Estimated by a model fitted to DFT

formula  theory  remark  work of separation [J/m²]
Fm-3m Co(100) on C2/c Cu6Sn5(001)  surrogate r2SCAN+rVV10  -  2.9
bcc Na(110) grown on tetragonal BaTiO$_{3}$(110)  surrogate r2SCAN+rVV10  this method failed a lab check: work of separation  1
Sc(0001) on Mo2B(101) (CuAl2 structure)  surrogate r2SCAN+rVV10  this method has passed no lab check, and failed one on pairs that react  4.2
cubic YSb(100) grown on tetragonal SnF$_{4}$(001)  surrogate r2SCAN+rVV10  this method failed a lab check: work of separation  0.9